Neural-network predictions for real and hypothetical materials (not simulated directly).

K3SiPo3 (C2/c)
functional: ML-HSE
αe: 41.1 Å³ per formula unit

Be5Te8 (R3)
functional: ML-HSE
αe: 58.8 Å³ per formula unit

Zn16Hf7VO32 (C2/m)
functional: ML-HSE
αe: 47.1 Å³ per formula unit

Ga2GeSe4 (Cccm)
functional: ML-r²SCAN
αe: 31.2 Å³ per formula unit

Gd2O2(SeO4) (I41/acd)
functional: ML-r²SCAN
αe: 13.2 Å³ per formula unit

YTaO4 (Pnna)
functional: ML-r²SCAN
αe: 9.5 Å³ per formula unit

NaZnAl2N3 (Pbca)
functional: ML-HSE
αe: 9.9 Å³ per formula unit

Pr2Be2TiO7 (P-42_1m)
functional: ML-r²SCAN
αe: 17.0 Å³ per formula unit

VF4 (I4/mmm)
functional: ML-r2SCAN+rVV10 and HSE06
αe: 5.24 Å³ per formula unit

Te2RhI4F (R3m)
functional: ML-r2SCAN and r2SCAN+rVV10
αe: 47.5 Å³ per formula unit

K2Sr2TaCr3O10 (Cmcm)
functional: ML-r2SCAN+U and HSE06
αe: 27.4 Å³ per formula unit

CsInTe2 (C2/c)
functional: ML-r2SCAN and r2SCAN+rVV10
αe: 25.2 Å³ per formula unit

AsPSe2 (P1)
functional: ML-r2SCAN and r2SCAN+rVV10
αe: 17.6 Å³ per formula unit

V2GaSiO6 (P1)
functional: ML-r2SCAN+U and HSE06
αe: 13.2 Å³ per formula unit

RaMg3V8S18O6 (I-43m)
functional: ML-r²SCAN
αe: 85 Å³ per formula unit

MgZn2As2 (P-3m1)
functional: ML-HSE
αe: 17.7 Å³ per formula unit